Surrogate-model predictions

formula & theory & remark & work of separation [J m-2] \\
\hline
nickel monoboride (010) on top of RbLaSe$_2$(10-14) & estimated r2SCAN+rVV10 & this method failed a lab check: work of separation & 0.73 \\
I-4 Ni3P(110) on Pm-3m FeNi3(111) & estimated r2SCAN+rVV10 & - & 3.61 \\
chrome carbide (101) on top of Co$_2$MnGa(110) & estimated r2SCAN+rVV10 & - & 4.36 \\
C2/c Cu6Sn5(001) on Pnnm CuSe2(010) & estimated r2SCAN+rVV10 & - & 1.17 \\
titanium aluminide (001) on top of silver(110) & estimated r2SCAN+rVV10 & - & 3.15 \\
P42/n Nb3Si(110) on Pm-3n W(100) & estimated r2SCAN+rVV10 & - & 5.65 \\
lead(001)/Al-ended aluminium diboride-structured aluminum diboride (0001) & estimated r2SCAN+rVV10 & this method has passed no lab check, and failed one on pairs that react & 1.02 \\
cobalt aluminide (110)/lithium metasilicate-structured lithium metasilicate (100) & estimated r2SCAN+rVV10 & this method failed a lab check: a work of adhesion's change between two substrates & 0.47 \\
Fm-3m PbS(100) on Fm-3m K2Te(110) & estimated r2SCAN+rVV10 & - & 0.42 \\
monoclinic gallium oxide (100) on top of CuRhO$_2$(01-12) & estimated r2SCAN+rVV10 & - & 2.17 \\
erbium(0001) on top of TaMoN(001) & estimated r2SCAN+rVV10 & - & 2.8 \\
barium orthostannate (001) on top of Ag$_2$SiS$_3$(001) & estimated r2SCAN+rVV10 & - & 0.6 \\
Nb$_3$B$_4$(001) on top of iridium oxide (110) & estimated r2SCAN+rVV10 & - & 5.02 \\
ScAlCO(10-11) on top of hexagonal boron nitride (0001) & estimated r2SCAN+rVV10 & - & 0.44 \\
ruthenium dioxide (101) on top of NbRu(110) & estimated r2SCAN+rVV10 & - & 4.57 \\
CuAl(11-2) on top of SrZn$_2$As$_2$(10-11) & estimated r2SCAN+rVV10 & this method failed a lab check: work of separation & 1.33 \\
silver(111) on top of Hf$_3$Ge$_2$(100) & estimated r2SCAN+rVV10 & - & 2.3 \\
ditungsten boride (211) on top of argon(100) & estimated r2SCAN+rVV10 & this method failed a lab check: work of separation & 0.18 \\
OsAl$_2$(001) on top of copper indium oxide (01-12) & estimated r2SCAN+rVV10 & - & 2.37 \\
I4/mmm Sr4P2O(001) on P42/nmc HfO2(001) & estimated r2SCAN+rVV10 & - & 0.94 \\
Fm-3m CoSi2(111) on P42/mnm ZnF2(100) & estimated r2SCAN+rVV10 & this method failed a lab check: work of separation & 0.57 \\
diiron boride (101) on top of bcc tungsten(110) & estimated r2SCAN+rVV10 & - & 4.96 \\
monoclinic molybdenum dioxide (100) on top of MgPSe$_3$(0001) & estimated r2SCAN+rVV10 & this method failed a lab check: work of separation & 0.41 \\
Ag(111) on MoN(0001) (δ-MoN structure) & estimated r2SCAN+rVV10 & this method has passed no lab check, and failed one on pairs that react & 1.75 \\
titanium monosilicide (210) on top of lanthanum tristannide (100) & estimated r2SCAN+rVV10 & - & 1.84 \\
cesium hydride (110) on top of ScAuSn(110) & estimated r2SCAN+rVV10 & - & 1.23 \\
Fd-3m PrPt2(111) on Fm-3m K2Se(111) & estimated r2SCAN+rVV10 & this method failed a lab check: work of separation & 1.11 \\
VRh$_3$(110) on top of cubic tantalum nitride (100) & estimated r2SCAN+rVV10 & - & 3.46 \\
silver aluminate (10-10) on top of AlWO$_4$(20-1) & estimated r2SCAN+rVV10 & - & 0.47 \\
platinum(111)/fluorite-structured cobalt disilicide (111) & estimated r2SCAN+rVV10 & this method has passed no lab check, and failed one on pairs that react & 4.4 \\
Nb$_2$B$_3$(010) on top of beryllium sulfide (110) & estimated r2SCAN+rVV10 & this method failed a lab check: work of separation & 1.82 \\
ThGe(100) on top of hexagonal niobium nitride (10-10) & estimated r2SCAN+rVV10 & - & 1.89 \\